A fitted model's guesses for known or invented materials:

compound	symmetry	functional	electron band mass [m₀]
KBiMnBr₆	Pm	ML-r2SCAN+U+rVV10	0.99
LaNaSe₂	P-1	ML-r2SCAN+rVV10	0.70
SnGe₂S₃	P2₁/m	ML-r2SCAN+rVV10	0.36
SrAl2GeO6	C2/c	ML-r2SCAN	0.46
Ba₂VReSbO₉	P312	ML-r2SCAN	7.2
NiAl₂Te₄	P-3m1	ML-r2SCAN+rVV10	1.21
Cs₃Eu₄H₁₃Pt₃	R3	ML-r2SCAN	1.04
Ba₄Mn₃CrC₈O₂₄	P312	ML-r2SCAN+U	12.1
Ca2CoTaO6	Fm-3m	ML-r2SCAN+U	0.64
AlAuZr2N4	Cmcm	ML-r2SCAN	0.66
Ga₂Ge₂S₇	Cmc2₁	ML-r2SCAN+rVV10	0.50
CsTlAg2Cl4	I222	ML-r2SCAN+rVV10	0.98